formula; method; remark; ideal work of separation [J/m^2]
niobium monoxide-type NbO(110)/Ag(001) interface; ML-r2SCAN+rVV10; this method failed a lab check; 2.07
bismite-type Bi₂O₃(010)/Tl(0001) interface; ML-r2SCAN+rVV10; this method failed a lab check; 0.40
fluorite-type ThO₂(111)/Co(0001) interface; ML-r2SCAN+rVV10; this method failed a lab check; 1.24
MnP-type IrSi(011)/Pt(001) interface; ML-r2SCAN+rVV10; this method failed a lab check; 4.13
B-type pentoxide-type Ta₂O₅(111)/K(110) interface; ML-r2SCAN+rVV10; this method failed a lab check; 0.87
tugarinovite-type MoO₂(100)/Ir(001) interface; ML-r2SCAN+rVV10; this method failed a lab check; 2.44
olivine-type BeAl₂O₄(101)/Mo(110) interface; ML-r2SCAN+rVV10; this method failed a lab check; 1.83
fluorite-type CaF₂(111)/Re(0001) interface; ML-r2SCAN+rVV10; this method failed a lab check; 0.53
zinc blende-type BAs(110)/In(101) interface; ML-r2SCAN+rVV10; this method failed a lab check; 1.09
Ag(001) on ZrSi2(001) (C49 structure); ML-r2SCAN+rVV10; this method failed a lab check; 2.04
TaN-terminated ε-Fe2N-type Ta₂N(1̄21̄1)/Rh(111) interface; ML-r2SCAN+rVV10; this method failed a lab check; 5.09
SiO₂(100) (rutile type)/V(110) interface; ML-r2SCAN+rVV10; this method failed a lab check; 1.43